formula & space group & system & theory & remark & result \\
\hline
monoclinic CaIn2Se4 & Cc, No. 9 & Cl_Se & ML-hybrid DFT (HSE06) & further charges may be stable & transition level ε(+/0) measured down from the CBM 0.2 eV \\
Sc4Pt3 & R-3m & - & ML-DFT (r2SCAN) & - & dip position in the reflection spectrum 403 nm \\
trigonal CaPtIrO6 & P312, No. 149 & - & ML-r2SCAN and HSE06 & - & largest effective transverse piezoelectric coefficient of a clamped film 0.35 C m⁻² \\
tetragonal BiScP2 & P4/mmm, No. 123 & - & ML-DFT (r2SCAN) & - & interband ε2 averaged over 800–2500 nm 28 \\
tetragonal TaMnPdPt & I-4m2, No. 119 & - & ML-DFT (r2SCAN) & - & solar energy absorption of an opaque layer 44 % \\
cubic SnGeClF3 & P213, No. 198 & - & ML-r2SCAN+rVV10 & - & DOS effective mass md* of the conduction band 4 m_0 \\
cubic Ni3Co2 & P4132, No. 213 & - & ML-DFT (r2SCAN) & - & maximum atomic magnetic moment μ_max 2.0 μ_B \\
orthorhombic Zn4NiO5 & Cmc21, No. 36 & - & ML-r2SCAN+U & - & energetic preference for ferromagnetism over the lowest-lying alternative ordering -4 meV per magnetic atom \\
triclinic GaVO3Se & P1, No. 1 & - & ML-r2SCAN shifted to the HSE06 gap & - & direct absorption onset at α = 10 μm⁻¹ 2.5 eV \\
SrMg2Bi2 (10-11) grown on CaMg2Sb2 (10-11) & - & - & ML-r2SCAN+rVV10 & - & potential step due to the interface dipole 0.0 eV \\
orthorhombic K2UTeO7 & Ama2, No. 40 & - & ML-DFT (r2SCAN) & - & longitudinal d_max 3 pC/N \\
IrAlTe4 & C2/m & - & ML-r2SCAN+rVV10 & - & estimated band-gap energy (incl. SOC) 0.0 eV \\
trigonal ZnTe2 & P-3m1, No. 164 & - & ML-rev-vdW-DF2 & - & Fermi-level density of states 0.46 per eV per atom \\
hexagonal Sc6Si6B2PRh15 & P6/mmm, No. 191 & - & ML-DFT (r2SCAN) & - & imaginary part of the interband dielectric function at 1.25 eV 26 \\
orthorhombic Ta6Ge3Sb2CO23 & Pnc2, No. 30 & - & ML-r2SCANh & - & ρ 7.5 g/cm^3 \\
monoclinic NiBiTe5Au2 & C2/m, No. 12 & - & ML-r2SCAN+rVV10 & - & imaginary part of the interband dielectric function at 1.5 eV 31 \\
orthorhombic barium zinc fluoride & Cmc21, No. 36 & - & ML-DFT (r2SCAN) & - & vm 2.6 km/s \\
Mg4Ti5SiO16 & Cm & - & ML-r2SCANh & - & ρ 3.6 g/cm^3 \\
monoclinic Ga2Ti2Sn2O9 & P21, No. 4 & - & ML-DFT (r2SCAN) & - & ρ 5.1 g/cm^3 \\
Ca4Dy4Ga18Pd3 & Amm2 & - & ML-DFT (r2SCAN) & - & imaginary part of the interband dielectric function at 0.75 eV 41 \\
cubic C3NbSn4 & Pm-3m, No. 221 & - & ML-DFT (r2SCAN) & - & S-wave velocity VS 3.2 km/s \\
tetragonal LaY2Mn & P4/mmm, No. 123 & - & ML-DFT (r2SCAN) & - & vm 2.3 km/s \\
tetragonal Ni2IrMnSi2 & P4mm, No. 99 & - & ML-DFT (r2SCAN) & - & imaginary part of the interband dielectric function at 5 eV 9 \\
monoclinic Cu5NiGeSe6O & Cm, No. 8 & - & ML-DFT (r2SCAN) & - & CIE L* 60 \\